ML estimates

When Be4Se3S (space group P4mm) is calculated with ML-r2SCAN+rVV10, the universal anisotropy index A^U is 0.30.
When Sn4In16Sb7AsS4 (space group P2/m) is calculated with ML-r2SCAN+rVV10, the universal anisotropy index A^U is 0.79.
We ran ML-r2SCAN on ordered MnAl2.5Ga1.5Fe (space group Cm) and found that its universal anisotropy index A^U is 0.48.
We ran ML-r2SCAN on Mn5AlV2ZnPd11 (space group P4mm) and found that its universal anisotropy index A^U is 1.21.